Approximate values from a learned model for real and hypothetical materials.

| formula | symmetry | system | method | remark | transition level above valence band (0/-1) [eV] |
|---|---|---|---|---|---|
| SnCuLa3Se7 | P6_3 | P_Se defect | ML-r2SCAN+rVV10 with HSE06 band edges | further charges may be stable | 0.62 |